Estimates for ideal, clean interfaces

{"compound": "P63/mmc Pt2Si3(0001) on Fm-3m ErAs(100)", "method": "estimated r2SCAN+rVV10", "work of separation W_sep [J/m^2]": 1.66}
{"compound": "W(110) bonded to Si-terminated RuSi(111)", "method": "estimated r2SCAN+rVV10", "remark": "this method has passed no lab check, and failed one on pairs that react", "work of separation W_sep [J/m^2]": 4.38}